Estimates for ideal, clean interfaces

When a Bi2Se3(0001)/BaSiO3(001) stack is calculated with ML-estimated r²SCAN+rVV10, the work of separation per unit area is 0.3 J/m^2.
We ran ML-estimated r²SCAN+rVV10 on C2/m Ni3Sn4(001) on P4/nmm LaSF(101) (remark: this method failed a lab check: work of separation) and found that its work of separation per unit area is 0.9 J/m^2.